Estimated by a model fitted to DFT

crystal & functional & remark & W$_{sep}$ [J m⁻²] \\
\hline
Nb$_{4}$O$_{5}$ (101) (P4$_{2}$/nmc) grown on Cd (0001) (P6$_{3}$/mmc) & surrogate r2SCAN+rVV10 & - & 1.25 \\
SrO (100) (Fm-3m) grown on LiAlSi (100) (F-43m) & surrogate r2SCAN+rVV10 & - & 1.55 \\
SrZn$_{2}$P$_{2}$ (0001) (P-3m1) grown on Ge (111) (Fd-3m) & surrogate r2SCAN+rVV10 & - & 1.35 \\
Ta$_{2}$N (0001) (P-31m) grown on Sr$_{3}$P$_{2}$O$_{8}$ (0001) (R-3m) & surrogate r2SCAN+rVV10 & this method failed a lab check: work of separation & 0.89 \\
RbCaF$_{3}$ (110) (Pm-3m) grown on LiO (10-12) (P6$_{3}$/mmc) & surrogate r2SCAN+rVV10 & - & 1.27 \\
BaSnO$_{3}$ (100) (Pm-3m) grown on CaMg$_{2}$N$_{2}$ (0001) (P-3m1) & surrogate r2SCAN+rVV10 & - & 2.27 \\
RbO (011) (Immm) grown on ZnSnF$_{6}$ (01-12) (R-3) & surrogate r2SCAN+rVV10 & - & 0.61 \\
AlTi$_{4}$N$_{3}$ (0001) (P6$_{3}$/mmc) grown on Cd$_{2}$GeAs$_{4}$ (001) (Pnma) & surrogate r2SCAN+rVV10 & this method failed a lab check: work of separation & 2.84 \\
F-43m ZnS(100) on Pna21 MgGeN2(010) & surrogate r2SCAN+rVV10 & - & 1.7 \\
ScSi (010) (Cmcm) grown on Cu$_{2}$SnS$_{3}$ (010) (Cc) & surrogate r2SCAN+rVV10 & this method failed a lab check: work of separation & 2.05 \\
Fm-3m Pt(111) on P-421m BaS3(001) & surrogate r2SCAN+rVV10 & this method failed a lab check: work of separation & 1.45 \\
Hf$_{2}$Ge (112) (I4/mcm) grown on CaMg$_{2}$Sb$_{2}$ (0001) (P-3m1) & surrogate r2SCAN+rVV10 & this method failed a lab check: work of separation & 1.6 \\